# A fitted model's guesses for known or invented materials (not calculations)

[ML-r²SCAN+rVV10] TiCaSb₂ (R3̄m, No. 166): ε_2 at 2 eV excluding the intraband (Drude) term = 8.5
[ML-r²SCAN] Au₂SrSi (R3̄m, No. 166): ε_2 at 2 eV excluding the intraband (Drude) term = 9.1
[ML-r²SCAN] CoDyGe₃ (I4mm, No. 107): ε_2 at 2 eV excluding the intraband (Drude) term = 29.0
[ML-r²SCAN] Ca2MgSn3Al4 (P-4m2): ε_2 at 2 eV excluding the intraband (Drude) term = 28.1
[ML-r²SCAN] CuRhZr (Cmcm, No. 63): ε_2 at 2 eV excluding the intraband (Drude) term = 19.4
[ML-r²SCAN] In₄Rh₂YLa (Amm2, No. 38): ε_2 at 2 eV excluding the intraband (Drude) term = 18.5
[ML-r²SCAN] Ta2Si2AsSe (P4mm): ε_2 at 2 eV excluding the intraband (Drude) term = 13.2
[ML-r²SCAN] ordered RhIn₀.₅Al₀.₅ (P4/mmm, No. 123): ε_2 at 2 eV excluding the intraband (Drude) term = 14.4
[ML-r²SCAN] Ca3Pt2Zn9 (Pmmn): ε_2 at 2 eV excluding the intraband (Drude) term = 13.3
[ML-r²SCAN] AuRhRuNb (P1̄, No. 2): ε_2 at 2 eV excluding the intraband (Drude) term = 40.1
[ML-r²SCAN] ZnRh₃La₄ (Pmm2, No. 25): ε_2 at 2 eV excluding the intraband (Drude) term = 22.5
[ML-r²SCAN] NdPdCo2 (P-1): ε_2 at 2 eV excluding the intraband (Drude) term = 22.2
[ML-r²SCAN] RuNb₂Al (P4/mmm, No. 123): ε_2 at 2 eV excluding the intraband (Drude) term = 29.1
[ML-r²SCAN] Sr₂Rh₃NSn₄ (P4̄m2, No. 115): ε_2 at 2 eV excluding the intraband (Drude) term = 10.8
[ML-r²SCAN] RhTi₂Sb (Cmmm, No. 65): ε_2 at 2 eV excluding the intraband (Drude) term = 22.6
[ML-r²SCAN+U] Nb₃Ni₄YO₁₂ (Im3̄, No. 204): ε_2 at 2 eV excluding the intraband (Drude) term = 1.30
[ML-r²SCAN] ZrBi₃Sr₄O₁₂ (Im3̄m, No. 229): ε_2 at 2 eV excluding the intraband (Drude) term = 0.505
[ML-r²SCAN] Al₁₁RuCa (C2/m, No. 12): ε_2 at 2 eV excluding the intraband (Drude) term = 30.9
[ML-r²SCAN+rVV10] Pd₄Te₄Se (C2/m, No. 12): ε_2 at 2 eV excluding the intraband (Drude) term = 16.7
[ML-r²SCAN] Be₂Re (P6/mmm, No. 191): ε_2 at 2 eV excluding the intraband (Drude) term = 24.3
[ML-r²SCAN] CuPt₃Ca₄ (Pmm2, No. 25): ε_2 at 2 eV excluding the intraband (Drude) term = 15.2
[ML-r²SCAN] GaZr₄Ge (P4/mcc, No. 124): ε_2 at 2 eV excluding the intraband (Drude) term = 17.8
[ML-r²SCAN] Sr3HgZn (P21/m): ε_2 at 2 eV excluding the intraband (Drude) term = 7.7
[ML-r²SCAN] Rh₈Sn₃In₂₄Mn₃Sc₈ (Pmn2₁, No. 31): ε_2 at 2 eV excluding the intraband (Drude) term = 24.5
[ML-r²SCAN] YGd (Im3̄m, No. 229): ε_2 at 2 eV excluding the intraband (Drude) term = 13.4
[ML-r²SCAN] Sc2AlGe2 (P4/mbm): ε_2 at 2 eV excluding the intraband (Drude) term = 23.8
[ML-r²SCAN] Rh₂₇Pd₅In₆Zn₆ (C2/m, No. 12): ε_2 at 2 eV excluding the intraband (Drude) term = 25.1
[ML-r²SCAN] SnCo₁₄In (I4₁22, No. 98): ε_2 at 2 eV excluding the intraband (Drude) term = 19.4
[ML-r²SCAN] Al₂Tm₃ (R3̄m, No. 166): ε_2 at 2 eV excluding the intraband (Drude) term = 19.5
[ML-r²SCAN] SnGa₃Zn₂ (Cmcm, No. 63): ε_2 at 2 eV excluding the intraband (Drude) term = 23.8
[ML-r²SCAN] La₃Rh₃V₂ (P6̄m2, No. 187): ε_2 at 2 eV excluding the intraband (Drude) term = 22.6
[ML-r²SCAN] Zr3Pd4P4 (Immm): ε_2 at 2 eV excluding the intraband (Drude) term = 19.1